A fitted model's guesses for known or invented materials (not first-principles results)

HgCd2Te2Se (Cm); ML-r2SCAN+rVV10; lattice vibrational free energy at 600 K -257 meV/atom
FeMgGe2O6 (C2/c); ML-r2SCAN+U; lattice vibrational free energy at 600 K -26 meV/atom
CuGa2BeTe2S2 (C2); ML-r2SCAN; lattice vibrational free energy at 600 K -140 meV/atom
La4N2S3 (C2/m); ML-r2SCAN; lattice vibrational free energy at 600 K -132 meV/atom
AgRb2SbS4 (P-1); ML-r2SCAN+rVV10; lattice vibrational free energy at 600 K -201 meV/atom
BeNiSe2O6 (Cmc21); ML-r2SCAN+U; lattice vibrational free energy at 600 K -29 meV/atom
Nb2Ca3O8 (P-1); ML-r2SCAN; lattice vibrational free energy at 600 K -53 meV/atom
VGeTeO6 (C2/c); ML-r2SCAN; lattice vibrational free energy at 600 K -23 meV/atom
Ac3YTl4S8 (Cmc21); ML-r2SCAN+rVV10; lattice vibrational free energy at 600 K -216 meV/atom
Ga2InPd2 (P63/mmc); ML-r2SCAN; lattice vibrational free energy at 600 K -192 meV/atom
Sn2Rh2La (I4/mmm); ML-r2SCAN; lattice vibrational free energy at 600 K -197 meV/atom
CaGeSe2 (P3m1); ML-r2SCAN+rVV10; lattice vibrational free energy at 600 K -189 meV/atom